Machine-learning estimates, not calculations

Compound	Functional	Remark	Work of separation [J/m²]
cubic HfRu(100) on trigonal Er2O2Se(0001)	ML-estimated r2SCAN+rVV10	this method failed a lab check: work of separation	2.6
trigonal Ge2Sb2Te5(0001) on tetragonal RuIn3(001)	ML-estimated r2SCAN+rVV10	-	0.8
cubic LaMg2(111) on cubic LaMg3(111)	ML-estimated r2SCAN+rVV10	-	1.8
rhombohedral Sb(0001) on TiSi2(111) [Fddd]	ML-estimated r2SCAN+rVV10	-	0.8
tetragonal Mg2NF(001) on cubic CuI(110)	ML-estimated r2SCAN+rVV10	-	0.5
cubic Na(100) on cubic NdSe(100)	ML-estimated r2SCAN+rVV10	-	0.6
cubic Co2MnGa(100) on hexagonal TlInS2(0001)	ML-estimated r2SCAN+rVV10	this method failed a lab check: work of separation	0.9
orthorhombic TiSi(210) on cubic LiTl(110)	ML-estimated r2SCAN+rVV10	-	1.5
cubic Fe(111) on cubic Ni3Ge(100)	ML-estimated r2SCAN+rVV10	-	4.3
cubic BaSnO3(110) on orthorhombic ZrGeTe4(010)	ML-estimated r2SCAN+rVV10	-	0.5
hexagonal Ru(10-10) on tetragonal TaMoN(001)	ML-estimated r2SCAN+rVV10	-	2.9
cubic RuAl(110) on tetragonal GeO2(100)	ML-estimated r2SCAN+rVV10	this method failed a lab check: work of separation	2.8
cubic LaPb3(110) on cubic Fe3O4(110)	ML-estimated r2SCAN+rVV10	-	1.6
orthorhombic CrB4(001) on tetragonal NbGa3(101)	ML-estimated r2SCAN+rVV10	-	3.7
monoclinic MoO2(10-1) on cubic Mg2Sn(111)	ML-estimated r2SCAN+rVV10	this method failed a lab check: work of separation	1.4
P42/nmc HfO2(001) on Fm-3m CaO(100)	ML-estimated r2SCAN+rVV10	-	1